Crystal; Symmetry; System; Functional; Remark; E(0/-) - E_VBM [eV]
LiZnP (lithium zinc phosphide); #129; vacant Li site; ML-HSE; further charges may be stable; 0.00